Surrogate-model predictions

Calculations on BaAu2Bi2 [P4/nmm] with ML-r²SCAN+rVV10 yield a Debye temperature (ΘD) of 131 K.